{"compound": "tetragonal CuZn2AlTe4", "space_group": "I-42m", "system": "Li on the Zn site", "method": "ML-hybrid DFT (HSE06)", "remark": "further charges may be stable", "E(1−/0) - E_VBM [eV]": 0.0}
{"compound": "(100) orthorhombic CaSnSb2 surface", "space_group": "Pnma", "method": "ML-r2SCAN+rVV10", "surface energy [J/m²]": 0.5}
{"compound": "a-Nb–Sn–Ge–Sb (28 at.% Nb, 11 at.% Sn, 58 at.% Ge and 3 at.% Sb)", "method": "ML-r2SCAN+rVV10", "remark": "a learned potential made the glass", "Young's modulus E [GPa]": 89}
{"compound": "orthorhombic BaErMgPt", "space_group": "Ccce", "system": "neutral vacancy on the Ba sublattice, Ba-rich growth conditions", "method": "ML-DFT (r2SCAN)", "energy of formation [eV]": 1.6}
{"compound": "Zn0.875Mg0.125S0.6875Se0.25Te0.0625/AlAsSb (Sb fraction 0.0625) interface on a (110) GaAs substrate", "method": "ML-HSE06 + SOC", "remark": "this method failed a lab check", "VBO (first layer relative to the second layer) [eV]": -0.9}
{"compound": "C26H20N4O18Nd2", "space_group": "P-1", "method": "ML-r2SCAN+rVV10", "hole eff. mass [mₑ]": 14}
{"compound": "Nb4InC2P", "space_group": "P-6m2", "method": "ML-DFT (r2SCAN)", "estimated band gap [eV]": 0.0}
{"compound": "film of Be2Fe on AlN (0001)", "method": "ML-r2SCAN with HSE06 band edges", "remark": "this method failed a lab check", "φBn [eV]": 2.8}
{"compound": "tetragonal P3BrCl14", "space_group": "I4/m", "method": "ML-hybrid DFT (HSE06)", "estimated band gap [eV]": 3.2}
{"compound": "(0001) hexagonal HgWN2 surface", "space_group": "P63/mmc", "method": "ML-r2SCAN+rVV10", "work function Φ [eV]": 4.9}
{"compound": "trigonal MgBaAg2Sb2", "space_group": "P-3m1", "method": "ML-r2SCAN+rVV10", "compression modulus [GPa]": 54}
{"compound": "monolayer PtS2 on Mg(10-10)", "method": "ML-r2SCAN+rVV10", "ideal work of separation (unrelaxed) [J/m²]": 1.7}
{"compound": "tetragonal Zn2SnSb2Se", "space_group": "I-4m2", "method": "ML-DFT (r2SCAN)", "shear modulus μ [GPa]": 26}
{"compound": "ω-titanium", "system": "dilute Mn impurity", "method": "ML-DFT (r2SCAN)", "solution energy relative to the elemental solute [eV]": 0.2}
{"compound": "orthorhombic CsHgInF6", "space_group": "Imma", "method": "ML-DFT (r2SCAN)", "high-frequency dielectric constant ε∞": 2.4}
{"compound": "amorphous SiO2/HfO2 stack with an oxide layer whose cations are 75% neodymium and 25% titanium", "method": "ML-DFT (r2SCAN)", "remark": "a learned potential made the glass; this method failed a lab check; the HfO2 is largely crystalline", "ΔVth [V]": -0.43}